{"compound": "LaZn4 on Ga2AsP(110)", "method": "ML-r²SCAN", "energy per unit interface area [J/m²]": -0.01}
{"compound": "LaGe on ZnO(0001)", "method": "ML-r²SCAN", "energy per unit interface area [J/m²]": -4.03}
{"compound": "LaGe/ZnSe(001) Schottky junction", "method": "ML-r²SCAN", "energy per unit interface area [J/m²]": -1.33}
{"compound": "HfOs/GaP(100) Schottky junction", "method": "ML-r²SCAN", "energy per unit interface area [J/m²]": 0.95}
{"compound": "PdGe/diamond(111) Schottky junction", "method": "ML-r²SCAN", "energy per unit interface area [J/m²]": 3.84}
{"compound": "Y2C/InAlAs2(110) Schottky junction", "method": "ML-r²SCAN", "energy per unit interface area [J/m²]": -1.41}
{"compound": "RhSb/α-Ga2O3(11-20) Schottky junction", "method": "ML-r²SCAN", "energy per unit interface area [J/m²]": 1.67}
{"compound": "TiNi3/GaAs(110) Schottky junction", "method": "ML-r²SCAN", "energy per unit interface area [J/m²]": 1.14}
{"compound": "AuGa2/Si(110) Schottky junction, with Ga segregation", "method": "ML-r²SCAN", "energy per unit interface area [J/m²]": 0.74}
{"compound": "PdGa5/Si(111) Schottky junction, with Ba segregation", "method": "ML-r²SCAN", "energy per unit interface area [J/m²]": 0.30}
{"compound": "Ta/c-BN(001) Schottky junction", "method": "ML-r²SCAN", "energy per unit interface area [J/m²]": 3.10}
{"compound": "Pd5In3 on AlGaN2(0001)", "method": "ML-r²SCAN", "energy per unit interface area [J/m²]": 1.66}
{"compound": "CaAu5/c-BN(110) Schottky junction", "method": "ML-r²SCAN", "energy per unit interface area [J/m²]": 3.12}
{"compound": "SrSi/O-terminated diamond(111) Schottky junction", "method": "ML-r²SCAN", "energy per unit interface area [J/m²]": -5.51}
{"compound": "V2AlC/InGaP2(001) Schottky junction", "method": "ML-r²SCAN", "energy per unit interface area [J/m²]": 0.39}
{"compound": "VSi2 on ZnO(0001)", "method": "ML-r²SCAN", "energy per unit interface area [J/m²]": 0.09}